Task: estimate the ML-r2SCAN+rVV10 result for amorphous Bi57Nb43 oxide (remark: a learned potential made the glass).
Answer: formation energy -2.14 eV atom⁻¹

Task: estimate the ML-r2SCAN+rVV10 result for amorphous tin indium silicon tungsten oxide (In/(Sn+In+Si+W) = 0.24, Si/(Sn+In+Si+W) = 0.16, W/(Sn+In+Si+W) = 0.1) (remark: a learned potential made the glass).
Answer: Young's modulus 100 GPa

Q: What does ML-r2SCAN give for a (210) slab of orthorhombic barium metasilicate (BaSiO3) (Pnma, #62) (from the bulk band edges)?
A: The ionization potential (IP) is 6.23 eV.

Q: What does ML-r2SCAN give for orthorhombic Ba2GeReN5 (Pnma, #62) (remark: without LO-TO splitting)?
A: The highest phonon wavenumber at q = 0 (without LO–TO splitting) is 997 cm^-1.